ML-DFT (r2SCAN) gives ZrIr2Si2 (P4/nmm) a permittivity at 633 nm (ε1) of 6.7.